Estimates, from a fitted model

Columns: ML-estimated highest phonon frequency [cm⁻¹]; ML-estimated incompressibility [gigapascals]; ML-estimated average volume per atom [Å³]; ML-estimated ΔH_f [eV atom⁻¹]
CaHfIrO5, 760 150 12.32 -2.60
ErSiTe3, 469 28 31.6 -0.85
LiYH4, 1354 51 9.44 -0.58
Tl2NiSe2, 230 34 24.2 -0.33
La7W7O30 (R-3), 885 110 13.21 -2.97
La2Mn6Ge3 (P-62m), 263 80 18.27 -0.45
Ba2Cu(ClO)2, 484 55 20.1 -2.42
LiYTe2, 229 33 28.6 -1.49
TlCr4AgN4, 685 140 11.86 -0.34
BSP, 876 49 14.99 -0.42
Fe0.5Ce0.5VO4, 909 90 13.57 -2.63
KB2P2H, 2088 29 17.39 -0.32
tellurium diiodide, 173 13 40.2 -0.09
LaPb6IO7, 577 34 21.4 -1.58
SmGaO3, 684 190 11.34 -3.09
CoBi4Te7, 152 33 31.4 -0.17